Within ML-r²SCAN, Tl in the Ti matrix (T = 650 K) is found to have a free energy of segregation to grain boundaries of -0.33 eV. Nb in Al at 750 K was studied in ML-r²SCAN, where its free energy of segregation to grain boundaries equals -0.37 eV. Ba dissolved in Co (hcp) at 800 K was studied in ML-r²SCAN, where its free energy of segregation to grain boundaries equals -2.04 eV. Within ML-r²SCAN, K in the Au matrix (T = 500 K) is found to have a free energy of segregation to grain boundaries of -1.00 eV. Within ML-r²SCAN, Mn in the Rh matrix (T = 750 K) is found to have a free energy of segregation to grain boundaries of -0.13 eV. B in the Al matrix (T = 700 K) was studied in ML-r²SCAN, where its free energy of segregation to grain boundaries equals -0.78 eV. In in Mo at 650 K was studied in ML-r²SCAN, where its free energy of segregation to grain boundaries equals -0.92 eV. Br in Pt at 800 K was studied in ML-r²SCAN, where its free energy of segregation to grain boundaries equals -0.94 eV.